# Properties predicted by machine learning for real and hypothetical materials (not calculations)

ML-HSE06, on the structure from r2SCAN predicts that Ge$_3$Bi$_6$As$_2$Ir$_2$S$_{15}$ in #148 has an ε$_∞$ (HSE06) of 10.
ML-r2SCAN gives a TiY/HfSiO$_4$ stack (remark: a learned potential made the glass) an unrelaxed work of adhesion of 3.1 J m⁻².
ML-r2SCAN predicts that a single Ni ↔ La site swap in La$_{16}$CuNi$_7$O$_{32}$ in #2 (charge: 0) has an energy cost of swapping two nearby atoms of 3.1 eV.
ML-r2SCAN gives a crystalline TiYN$_2$/HfO$_2$ stack (remark: a learned potential made the glass; this method failed a lab check) an effective metal work function of 3.4 eV.
ML-r2SCAN gives YLa$_3$Cu$_4$ in #123 a predicted bandgap energy of 0.0 eV.
ML-RPBE predicts that the (01-12) surface of CsPtO2 in R-3m has a CO adsorption energy (RPBE) of -0.7 eV.
ML-r2SCAN predicts that La$_2$O$_2$Se in #14 has an electronic dielectric constant of 5.4.
ML-r2SCAN with HSE06 band edges gives the HfGa$_3$/4H-SiC(0001) interface (remark: this method failed a lab check) an n-type SBH of 1.2 eV.
ML-r2SCAN gives SrZnPt5Rh2Se5 in C2/m a formation energy from the elements of -0.6 eV per atom.
ML-r2SCAN+U gives NbVO$_4$ in #109 (at T = 300 K) an isotopically pure κ$_{ph}$ of 8 W m⁻¹ K⁻¹.
ML-r2SCAN+rVV10 with HSE06 band edges gives h-BN monolayer on an IrTe$_2$ electrode (remark: this method failed a lab check) an n-type SBH of 3.8 eV.
ML-r2SCAN+rVV10 predicts that WSi$_2$N$_4$ monolayer on an As(01-12) electrode has a rigid work of separation of 0.3 J m⁻².
ML-r2SCAN predicts that the (010) surface of Ti3O3N2 in Cmcm (from the bulk band edges) has an IP of 6.7 eV.
ML-r2SCAN predicts that Ba$_3$Sr$_2$Si$_2$N$_6$ in #15 has an electronic dielectric constant of 5.4.
ML-r2SCAN with HSE06 band edges predicts that interstitial Li in Rb2LiScH6 in Fm-3m (remark: further charges may be stable) has a donor level (+/0) above E$_v$ of 3.5 eV.
ML-r2SCAN gives the (102) surface of LiAlS2 in I-42d a surface formation energy of 0.7 J m⁻².